About these data: all values are estimated by a machine-learned model of the named method and are neither calculated nor measured. Some random noise has been added.

[ML-estimated r2SCAN+rVV10] The relaxed adhesion energy (work per area to split the interface, minimized over which surface keeps the impurity) for Ga(010) bonded to 4H-type SiC(11-20) with 1.9 atoms/nm² of Mn in between (remark: this method failed its lab check) is 2.4 J/m2.
Evaluating the incremental binding energy (separate cluster and interstitial minus the combined complex, all neutral) for the vacancy-centred AlV cluster in silicon with interstitial Pd attached with ML-estimated HSE06 gives 3.5 eV.
If you need the segregation energy (final minus initial energy as the dopant leaves the semiconductor interior for the best interface site) for a single Cr interstitial at the interface between MoAl5 and Si(111) (remark: an idealized interface), ML-estimated r2SCAN gives -2.0 eV.
At the ML-estimated HSE06 level, the full dissociation energy (cost of separating the cluster into a vacancy and individual dopants, all neutral) for a monovacancy with three Sb and one Ga substituted in its first shell in Ge is about 5.1 eV.
At the ML-estimated r2SCAN level, the interfacial segregation energy (energy at the preferred interface site, taking the semiconductor interior as zero) for an interface between BaGe and Si(001) containing a substitutional Se atom (remark: an idealized interface) is -2.4 eV.
The ML-estimated HSE06 number for the complex binding energy (sum of the two neutral formation energies minus that of the neutral pair) of a defect pair in monolayer WSe2 with the N adatom next to one Si atom in place of a host Se atom is 2.99 eV.
For a system consisting of an extra Mn atom between lattice sites and Ga substituting for Ge in adjacent positions in the SiGe (F-43m) lattice, the ML-estimated HSE06 pair stabilization energy (energy saved by combining two neutral defects into a neutral complex) is 0.9 eV.
The predicted neutral binding energy (referenced to the two isolated neutral defects, positive if pairing is favoured) for a pair of adjacent defects in HfO2 (Pca21) comprising N substituting for O and the In-on-Hf substitution, using ML-estimated HSE06, is about 0.74 eV.
For the pairing energy (isolated neutral defects minus neutral pair, positive if bound) of F at a site normally held by Ge adjacent to the F_Ge substitutional defect in SiGe, ML-estimated HSE06 yields about 1.66 eV.
If ML-estimated HSE06 is used for a substitutional W atom immediately neighbouring substitutional Mo on the Ge site in germanium, the resulting defect-pair binding energy (all species neutral, positive for attraction) is 1.30 eV.
The impurity-modified work of separation that ML-estimated r2SCAN+rVV10 assigns to the In(101)/Al-ended Ta2AlC(0001) (211 MAX structure) interface with 0.70 ML of Cr (remark: this method has passed no lab check, and failed one on pairs that react) is 2.69 J/m2.
For reference, the ML-estimated r2SCAN energy of segregation (dopant at the optimal interface site minus dopant in the semiconductor) for an interface between ScNiSi and Si(111) containing the Hf interstitial (remark: an idealized interface) is -1.0 eV.
Evaluating the pair binding energy (energy of the isolated neutral defects minus that of the neutral pair) for a substitutional La atom directly beside an interstitial Hf atom in Si (Fd-3m) with ML-estimated HSE06 gives about 2.46 eV.
The relaxed work of separation (impurity left on the energetically preferred surface) for the V(110)/LiTaO3(10-10) (lithium niobate structure) boundary decorated with 1.3e15 atoms/cm² of Mn (remark: not checked against measurements), according to ML-estimated r2SCAN, is 1.7 J/m2.
Question: For an adsorbed Pt atom adjacent to Be at a site normally held by Te in monolayer MoTe2, what is the pair binding strength (energy by which the neutral pair lies below its separate neutral constituents) in ML-estimated HSE06? Answer: 2.1 eV.
Turning to an overlayer of Cr(110) on A-type sesquioxide-type La2O3(0001) with 4.7 atoms of O per square nanometre at the buried interface (remark: this method failed a lab check: a work of adhesion's change between two substrates), the ML-estimated r2SCAN+rVV10 relaxed work of adhesion amounts to 1.7 J/m².
In the case of a defect pair in bulk 2H-WS2 with an extra Nb atom between lattice sites next to Mo at an interstitial site, the pair binding energy (neutral charge states, negative if unbound) from ML-estimated HSE06 is 1.47 eV.
The best-site segregation energy (interface minus semiconductor interior) that ML-estimated r2SCAN assigns to one Au atom in an interstitial position at the boundary between Si(110) and a film of Mo3Ge (A15) (remark: an idealized interface) is -2.8 eV.
